Learned estimates of DFT results for materials that may not exist (not calculations).

When TiS<sub>2</sub> (space group P2<sub>1</sub>/m) is calculated with ML-r2SCAN, the average linear thermal expansion coefficient at room temperature is 13.7 ppm/°C.
When Ta<sub>2</sub>O<sub>5</sub> (space group C2/c) is calculated with ML-r2SCAN, the average linear thermal expansion coefficient at room temperature is 3.2 ppm/°C.
We ran ML-r2SCAN+rVV10, quasi-harmonic to first order on ordered GaP<sub>0.125</sub>As<sub>0.875</sub> (space group F-43m) and found that its direction-averaged linear expansion coefficient α<sub>L</sub>(300 K) computed with the r2SCAN functional is 6.1 ppm/°C.
We ran ML-r2SCAN+rVV10, quasi-harmonic to first order on HgGa<sub>2</sub>GeP<sub>4</sub> (space group I-42m) and found that its direction-averaged linear expansion coefficient α<sub>L</sub>(300 K) computed with the r2SCAN functional is 6.1 ppm/°C.
When LaTiO<sub>3</sub> (space group Pnma) is calculated with ML-r2SCAN+U, the average linear thermal expansion coefficient at room temperature is 8.8 ppm/°C.
We ran ML-r2SCAN, quasi-harmonic to first order on MgRh<sub>5</sub>P (space group P4/mmm) and found that its direction-averaged linear expansion coefficient α<sub>L</sub>(300 K) computed with the r2SCAN functional is 9.6 ppm/°C.
We ran ML-r2SCAN, quasi-harmonic to first order on ScTi<sub>4</sub>C<sub>4</sub> (space group I4/m) and found that its direction-averaged linear expansion coefficient α<sub>L</sub>(300 K) computed with the r2SCAN functional is 6.0 ppm/°C.
We ran ML-r2SCAN, quasi-harmonic to first order on GdZr4Ni2N5 (space group Cmmm) and found that its direction-averaged linear expansion coefficient α<sub>L</sub>(300 K) computed with the r2SCAN functional is 7.1 ppm/°C.
We ran ML-r2SCAN on Sc<sub>6</sub>CoCu<sub>5</sub> (space group Immm) and found that its average linear thermal expansion coefficient at room temperature is 12.5 ppm/°C.
We ran ML-r2SCAN on Cs<sub>12</sub>PaTiO<sub>9</sub> (space group P4<sub>2</sub>/mnm) and found that its average linear thermal expansion coefficient at room temperature is 21.7 ppm/°C.
We ran ML-r2SCAN, quasi-harmonic to first order on AgBiS<sub>2</sub> (space group I-42d) and found that its direction-averaged linear expansion coefficient α<sub>L</sub>(300 K) computed with the r2SCAN functional is 7.4 ppm/°C.
When SmRhSb2 (space group P4/nmm) is calculated with ML-r2SCAN, quasi-harmonic to first order, the direction-averaged linear expansion coefficient α<sub>L</sub>(300 K) computed with the r2SCAN functional is 13.2 ppm/°C.